Approximate values from a learned model for materials that may not exist (not simulated directly)

ML-DFT-r2SCAN run on crystalline NbZrN₂–a-ZrO₂ interface, with 4.5 O/nm² at the interface (remark: a learned potential made the glass) finished: unrelaxed work of separation = 5.1 J/m2
ML-r2SCAN with HSE06 band edges run on BaSm₂PbO₅ (P4/mbm), F_O (remark: further charges may be stable; 4f levels left out) finished: acceptor ionization energy (0/-) = 3.4 eV
ML-DFT-r2SCAN run on MgOErSr (P3m1) finished: formation energy per atom = -1.6 eV per atom
ML-DFT-r2SCAN run on PtIr–a-HfSiO₄ interface (remark: a learned potential made the glass) finished: unrelaxed work of separation = 0.7 J/m2
ML-r2SCAN with HSE06's shift run on amorphous Sn–Zr–Te (17 at.% Sn, 11 at.% Zr and 72 at.% Te) (remark: a learned potential made the glass; this method failed a lab check) finished: estimated Tauc gap energy E_T = 0.5 eV
ML-r2SCAN+rVV10 run on Rb₄SeO₃ (Cmmm) finished: estimated band gap = 1.4 eV
ML-r2SCAN+rVV10 run on amorphous Al-La-O-N (cation ratio Al:La = 96:4, N/(N+O) = 0.28) (remark: a learned potential made the glass) finished: elastic modulus (E) = 174 GPa
ML-r2SCAN+rVV10 run on amorphous B79Al21 oxide (remark: a learned potential made the glass) finished: energy of formation ΔE_f = -2.7 eV per atom